Estimates for ideal, clean interfaces

2H delafossite AgAlO2(10-10) on a rhombohedral AgScO2(0001) substrate
functional: ML-r2SCAN+rVV10
W_sep: 0.86 J/m2

cubic LaCd(111) on a rhombohedral AlF3(0001) substrate
functional: ML-r2SCAN+rVV10
remark: this method failed a lab check: work of separation
W_sep: 1.71 J/m2